Formula; Symmetry; Case; Method; Remark; Result
InP/In0.3125Al0.3125Ga0.375As heterojunction, coherently strained to (001)-oriented InP; -; -; ML-HSE06+SOC; this method failed a lab check; valence-band edge of the first layer above that of the second layer -0.35 eV
BAs(110) covered by CuAl; -; -; ML-DFT (r2SCAN); -; interfacial energy 1.38 J/m2
monoclinic IrMo2Ru6Sn4Th; Pm, #6; -; ML-DFT (r2SCAN); -; plasma frequency 2.29 eV
Nb3Pt on SiGe(001); -; -; ML-DFT (r2SCAN); -; interfacial energy 0.50 J/m2
triclinic CrF16La16Ni7O24; P-1, #2; -; ML-r²SCAN+U; -; predicted band gap 1.43 eV
monoclinic Bi4O13Si3Zn; Pm, #6; -; ML-DD-r²SCANH with spin-orbit coupling; -; predicted band gap 4.89 eV
NiHf on amorphous HfO2; -; -; ML-DFT (r2SCAN); "a learned potential made the glass; this method failed a lab check"; Φ_m,eff 3.57 eV
Si0.78Ta0.22O1.055N0.703 glass; -; -; ML-DFT (r2SCAN); a learned potential made the glass; energy of formation -2.06 eV per atom
tetragonal NaNb3; P4_2/m, #84; -; ML-r²SCAN+rVV10; without LO-TO splitting; top zone-centre optical mode 261 1/cm
rhombohedral LaTe3V4; R-3m, #166; -; ML-r²SCAN+rVV10; -; G-modulus 33.6 GPa
triclinic Li21LuSb3Se8; P-1, #2; -; ML-r²SCAN+D4; -; static dielectric constant κ 13.0
rhombohedral CdCuO2; R-3m, #166; paired Cd-on-Cu and Cu-on-Cd antisites, charge: 0; ML-r²SCAN+U; -; swap energy ΔE_swap for two nearby atoms 0.81 eV